These calculated values have been blurred a little, so none is exact.

Approximate r2SCAN+rVV10 with HSE06 band edges puts the VBM of the bottom layer relative to the top layer for a ZrS₃/GeH heterobilayer (remark: unreliable, as it has next to no gap; this method failed a lab check: barrier for holes) at 1.2 eV.
As for a Mo₀.₅W₀.₅Te₂/HfSeS heterobilayer (remark: this method failed a lab check: barrier for holes), the VBM of the bottom layer relative to the top layer with approximate r2SCAN+rVV10 with HSE06 band edges comes out at about -1.5 eV.
Property: VBM of the bottom layer relative to the top layer; system: a BN/WSTe heterobilayer (remark: this method failed a lab check: barrier for holes); approximate r2SCAN+rVV10 with HSE06 band edges value: 2.7 eV.
The approximate r2SCAN+rVV10 with HSE06 band edges prediction for the VBM of the bottom layer relative to the top layer of a Bi₂Te₂S/In2Se3-tet heterobilayer (remark: this method failed a lab check: barrier for holes) is -0.02 eV.
The approximate r2SCAN+rVV10 with HSE06 band edges prediction for the VBM of the bottom layer relative to the top layer of a GeH/MoSi₂N₄ heterobilayer (remark: this method failed a lab check: barrier for holes) is about -0.55 eV.
Density functional theory with approximate r2SCAN+rVV10 with HSE06 band edges puts the VBM of the bottom layer relative to the top layer for BiOCl on WSTe (remark: unreliable, as it has next to no gap; this method failed a lab check: barrier for holes) at 3.5 eV.
The approximate r2SCAN+rVV10 with HSE06 band edges number for the VBM of the bottom layer relative to the top layer of a PbI₂/ZrNI heterobilayer (remark: this method failed a lab check: barrier for holes) is about 1.46 eV.
Evaluating the VBM of the bottom layer relative to the top layer for BiITe on BiI3 (remark: this method failed a lab check: barrier for holes) with approximate r2SCAN+rVV10 with HSE06 band edges gives about -1.0 eV.
According to approximate r2SCAN+rVV10 with HSE06 band edges, the VBM of the bottom layer relative to the top layer for a Mo₀.₇₅W₀.₂₅S₂/PtSeTe heterobilayer (remark: this method failed a lab check: barrier for holes) equals 1.22 eV.
System: a MoSeTe/HfS₂ heterobilayer (remark: unreliable, as it has next to no gap; this method failed a lab check: barrier for holes); functional: approximate r2SCAN+rVV10 with HSE06 band edges; VBM of the bottom layer relative to the top layer: about -1.65 eV.
